Estimates, from a fitted model

# ML-estimated bandgap [eV]
Ba3BiS4Cl is 2.19
cadmium mercury chloride Cd0.03Hg0.97Cl is 3.39
ScCu0.23Ag0.77Ca0.01Se2 is 1.29
calcium indium lead sulfide CaIn2Pb2S6 is 1.82
aluminum indium arsenide Al0.43In0.57As (space group F-43m) is 1.39
rubidium mercury palladium chloride Rb2HgPdCl6 is 2.13
rubidium yttrium oxide RbYO2 is 5.58
titanium copper oxide TiCuO3 is 2.52
cesium gadolinium copper selenide Cs2Gd4Cu4Se9 is 1.60
cesium hexabromohafnate (Cs2HfBr6) is 4.20
potassium rubidium cerium sulfide K0.96Rb0.04CeS2 is 2.52
GaP0.6N0.4 is 1.89
sodium zinc silver fluoride Na0.04ZnAg0.96F3 is 4.54
CdBGaSe2O2 is 2.95
TeSbH9C3OF4 (space group P2_12_12_1) is 3.32
Si0.26Sn0.74O2 is 4.28
Cs0.9K0.1Ag2BiS3 is 1.64
HfO0.2Se1.8 is 1.17
lithium lutetium oxide LiLuO2 (space group R-3m) is 6.23
lithium calcium antimonide LiCaSb (space group Pnma) is 1.35
zinc magnesium selenide Zn2MgSe3 is 3.18
SbTeF is 1.31
HgAl4Sb4S (space group R3m) is 1.20
S2O5 is 4.97